Pt8ScTh3 (R3m); ML-r2SCAN; bare conduction-electron plasma energy Ep: 2.94 eV
AgO4Yb2 (C2/m); ML-r²SCAN+U; bare conduction-electron plasma energy Ep: 1.53 eV